Estimates, from a fitted model

Columns: ML-estimated point of fusion [K]; ML-estimated modulus of elasticity [gigapascals]; ML-estimated Debye characteristic temperature [kelvins]; ML-estimated highest phonon frequency [cm⁻¹]; ML-estimated heat conductivity [W/(m K)]
SrMg(IrO3)2, 1600 178 380 700 3.43
LiAlS2 (lithium aluminum disulfide), 1500 60 420 470 10.4
Tb3Al, 1400 65 191 190 6.9
TiH4, 700 85 594 1700 14.7
NaBi2, 700 26.5 123 130 22.8
NCl3 (trichlorine nitride), 190 11.4 160 1000 1.58
K8CeO6, 1200 54 322 410 2.02
CuSr, 880 25.7 173 170 50.0
ErSeI, 1600 35.9 155 200 2.03
NiMg, 1300 102 396 290 119
Nd26In9Co8 [P4/mbm, tetragonal], 1000 57 186 170 0.83
Pr2Mn17, 1500 146 354 310 3.65
SrDy2S4, 2000 86 283 320 1.87
SrAlGaTe4 [I-42m, tetragonal], 1200 39.3 182 320 0.98
Cr2Si, 1900 302 678 450 9.5
TiP2 (titanium diphosphide) [Fddd, orthorhombic], 1600 237 639 440 13.0
Er26Pd8Sn9, 1600 82 199 180 3.53
Sm2Pd3Si5, 1700 174 370 400 12.0
La0.94Y0.06Cu0.4Te2, 1500 68 213 180 0.86
PdBr4, 420 18.8 130 280 1.69
MgVSi, 1700 157 508 400 8.4
VPt7, 1800 244 268 200 28.4
MgPdP, 1400 117 291 370 13.6
KTe2, 750 20.6 141 170 0.81